compound; symmetry; case; theory; remark; result
BaAg2SiO4; Pc, #7; neutral oxygen monovacancy (V_O), O-rich growth conditions; ML-r²SCAN+rVV10; -; formation enthalpy 3.78 eV
Sr2HBr2F; P-4m2, #115; -; ML-DFT-HSE06; -; estimated bandgap 5.42 eV
VP2O7; Fdd2; -; ML-r²SCAN+U; -; G-modulus 37.0 GPa
copper nickel fluoride (CuNiF6); P-1, #2; at a temperature of 300 K; ML-r²SCAN+U; -; kL (no isotope scattering) 7.7 W/mK
CrPPt10Au6; P-6m2, #187; -; ML-DFT-r2SCAN; -; bulk modulus B0 206 GPa
lutetium iron oxide (LuFeO3); R-3, #148; (01-12)-oriented surface; ML-r²SCAN+U; -; specific surface energy 1.18 J m-2
amorphous S20Si80; -; -; ML-r²SCAN+rVV10; a learned potential made the glass; formation energy -0.02 eV/atom
CoSb on ZrO2, interfacial oxygen 2 nm⁻²; -; -; ML-DFT-r2SCAN; a learned potential made the glass; unrelaxed work of adhesion 1.14 J m-2
SrTb2Y2MgS8; P21/c; -; ML-r²SCAN+rVV10; -; static dielectric constant κ 16.3
CaZr0.5Ge0.5O3/SrHf0.25Ti0.75O3 interface, (001) orientation, at the in-plane lattice constant of BaHf0.5Sn0.5O3; -; -; an ML model of a dielectric-dependent hybrid + spin-orbit coupling; this method failed a lab check; Ec(SrHf0.25Ti0.75O3) - Ec(CaZr0.5Ge0.5O3) -1.89 eV
(SrO)0.415(SiO2)0.366(Al2O3)0.128(La2O3)0.091 glass; -; -; an ML model of a learned potential; -; specific mass 3.92 g cm⁻³
largely disordered Sc3V on Al2O3; -; -; ML-DFT-r2SCAN; a learned potential made the glass; unrelaxed work of adhesion 4.64 J m-2
Ba7SrMn6O20; Cm; -; ML-r²SCAN+U; -; bulk modulus B0 103 GPa
barium gadolinium oxide (Ba3Gd2O7); I4/mmm, #139; (107)-oriented surface; ML-DFT-r2SCAN; -; specific surface energy 0.66 J m-2
Al4Bi4Te3WO24; P212121; -; ML-DFT-r2SCAN; -; heat of formation -1.91 eV/atom
Yb3Ge5 in contact with GaN(0001); -; -; ML-r²SCAN with HSE06 band edges; this method failed a lab check; n-type SBH 1.04 eV
tetragonal LaOBr(001)/tetragonal Ba2ZnN2(110), coincidence cell 3; -; -; ML-r²SCAN+rVV10; this method failed a lab check; interfacial work of separation 0.32 J m-2
barium copper niobium oxide (BaCu3NbO5); P1, #1; -; ML-DFT-r2SCAN; -; estimated bandgap 0.90 eV
ordered Mg0.4Zn0.6S; C2, #5; -; ML-DFT-HSE06; -; heat of formation -1.21 eV/atom
monolayer SnSe on Td-MoTe2; -; -; ML-r²SCAN+rVV10 with HSE06 band edges; this method failed a lab check; n-type SBH 1.36 eV
amorphous Sb24Ge10Se66; -; -; ML-r²SCAN+D3; a learned potential made the glass; formation energy -0.16 eV/atom
RuAl(110)/rutile-type SnO2(110) interface; -; -; ML-r²SCAN+rVV10; this method failed a lab check; interfacial work of separation 1.99 J m-2
scandium telluride (Sc8Te); I4/mmm, #139; -; ML-DFT-r2SCAN; -; bulk modulus B0 57 GPa
La-Ni-Al compound LaNi2Al; R-3m, #166; -; ML-DFT-r2SCAN; -; heat of formation -0.48 eV/atom